PaBa2RbO5 (Immm)
functional: ML-HSE06 hybrid DFT
optical dielectric constant: 3.42

Sn3Tl4LaKI14 (I4/mmm)
functional: ML-r2SCAN meta-GGA
ε_∞ (r2SCAN): 5.93

PrSbS4 (P21/c)
functional: ML-r2SCAN meta-GGA
optical dielectric constant: 7.51

SnSr2BaO5 (Immm)
functional: ML-HSE06 hybrid DFT
optical dielectric constant: 3.57

Tm7As3S6 (I4/mcm)
functional: ML-r2SCAN meta-GGA
ε_∞ (r2SCAN): 8.9

Cu6Sr3SbF21 (P21/m)
functional: ML-r2SCAN and HSE06
optical dielectric constant: 2.45

Al4Cu5Bi2O14 (P-1)
functional: ML-HSE06 hybrid DFT
optical dielectric constant: 4.16

La2K2P8Se3O21 (C2/c)
functional: ML-HSE06 hybrid DFT
optical dielectric constant: 2.73

NpSi2AuC2SeO2 (P21/m)
functional: ML-HSE06 hybrid DFT
optical dielectric constant: 5.81

Sr3PN (Pm-3m)
functional: ML-r2SCAN meta-GGA
optical dielectric constant: 7.37

SnCa2S4 (Cm)
functional: ML-HSE06 hybrid DFT
optical dielectric constant: 5.34

ordered Ba0.5Sr0.5Cu2SnTeS3 (P1)
functional: ML-HSE06 hybrid DFT
optical dielectric constant: 6.97

Ge3As2P6Pt3O31 (P21/c)
functional: ML-HSE06 hybrid DFT
optical dielectric constant: 3.23

MnKRbS3 (P-1)
functional: ML-HSE06 hybrid DFT
optical dielectric constant: 4.73

C9H15N9OZn (Cc)
functional: ML-r2SCAN meta-GGA
optical dielectric constant: 2.53

PtMo2Fe2Al2Ba8O22 (Cmce)
functional: ML-HSE06 hybrid DFT
optical dielectric constant: 4.35

ordered Cs0.5Li0.5SmSe2 (Cmcm)
functional: ML-HSE06 hybrid DFT
optical dielectric constant: 5.30

Mo2LaKO8 (C2/c)
functional: ML-r2SCAN meta-GGA
optical dielectric constant: 3.87

GaZn2AgO4 (I-42m)
functional: ML-r2SCAN meta-GGA
optical dielectric constant: 4.79

WK4O5 (P-1)
functional: ML-HSE06 hybrid DFT
optical dielectric constant: 2.79

LiGeS2 (P-1)
functional: ML-r2SCAN meta-GGA
ε_∞ (r2SCAN): 5.25

BWO (C2/m)
functional: ML-HSE06 hybrid DFT
optical dielectric constant: 5.77

LaLiO2 (Pna21)
functional: ML-HSE06 hybrid DFT
optical dielectric constant: 3.53

CaNaIO6 (Pmm2)
functional: ML-r2SCAN meta-GGA
optical dielectric constant: 3.12